Output of a DFT surrogate

crystal & functional & density [g/cm³] \\
\hline
non-crystalline germanium aluminum tantalum oxynitride (Al/(Ge+Al+Ta) = 0.38, Ta/(Ge+Al+Ta) = 0.22, N/(N+O) = 0.1) & an ML model of a learned potential & 4.44 \\
non-crystalline Ni$_{0.18}$Te$_{0.53}$Se$_{0.29}$ & an ML model of a learned potential & 5.13 \\
non-crystalline silicon magnesium oxynitride (Mg/(Si+Mg) = 0.24, N/(N+O) = 0.18) & an ML model of a learned potential & 2.54 \\
non-crystalline Ge$_{0.14}$Si$_{0.19}$S$_{0.67}$ & an ML model of a learned potential & 1.87 \\
non-crystalline silicon aluminum oxynitride (Al/(Si+Al) = 0.35, N/(N+O) = 0.27) & an ML model of a learned potential & 2.66 \\
amorphous Sb76Ta14Y10 oxide & an ML model of a learned potential & 4.89 \\
non-crystalline Ga$_{0.11}$Sb$_{0.13}$S$_{0.76}$ & an ML model of a learned potential & 3.05 \\
non-crystalline Ge-S (50 at.% S, balance Ge) & an ML model of a learned potential & 3.61 \\
non-crystalline Ge$_{0.22}$Sb$_{0.07}$Te$_{0.71}$ & an ML model of a learned potential & 5.47 \\
non-crystalline Si$_{0.86}$Ta$_{0.07}$Al$_{0.07}$O$_{2}$ & an ML model of a learned potential & 2.54 \\
non-crystalline silicon tantalum aluminum oxynitride (Ta/(Si+Ta+Al) = 0.37, Al/(Si+Ta+Al) = 0.1, N/(N+O) = 0.35) & an ML model of a learned potential & 4.76 \\
amorphous Sb28Si28Te44 & an ML model of a learned potential & 4.97 \\
non-crystalline Ge$_{0.21}$Si$_{0.09}$Se$_{0.7}$ & an ML model of a learned potential & 3.62 \\
amorphous Sb38Si12Te38As12 & an ML model of a learned potential & 5.43 \\
non-crystalline yttrium silicon titanium oxynitride (Si/(Y+Si+Ti) = 0.43, Ti/(Y+Si+Ti) = 0.08, N/(N+O) = 0.12) & an ML model of a learned potential & 4.02 \\
non-crystalline Ge$_{0.15}$As$_{0.29}$Sb$_{0.24}$S$_{0.32}$ & an ML model of a learned potential & 4.38 \\
non-crystalline Al$_{0.7}$Ti$_{0.24}$Si$_{0.06}$O$_{1.65}$ & an ML model of a learned potential & 3.25 \\
non-crystalline Si$_{0.32}$Te$_{0.68}$ & an ML model of a learned potential & 4.27 \\
non-crystalline Ge$_{0.05}$Se$_{0.83}$S$_{0.12}$ & an ML model of a learned potential & 3.80 \\
non-crystalline Si$_{0.21}$As$_{0.31}$Sb$_{0.07}$Te$_{0.21}$Se$_{0.2}$ & an ML model of a learned potential & 4.28 \\
non-crystalline Ge$_{0.14}$Sb$_{0.36}$Te$_{0.44}$Se$_{0.06}$ & an ML model of a learned potential & 5.81 \\
non-crystalline Si$_{0.71}$La$_{0.29}$O$_{1.86}$ & an ML model of a learned potential & 3.48 \\
amorphous Si90Ta10 oxynitride with 23% N & an ML model of a learned potential & 3.03 \\
non-crystalline Si$_{0.47}$Al$_{0.44}$Ti$_{0.09}$O$_{1.78}$ & an ML model of a learned potential & 2.51 \\